Formula & Method & Remark & Work of separation [J/m²] \\
\hline
AgMg(110) on CeO2(110) (fluorite structure) & ML-r2SCAN+rVV10 & this method failed a lab check & 1.7 \\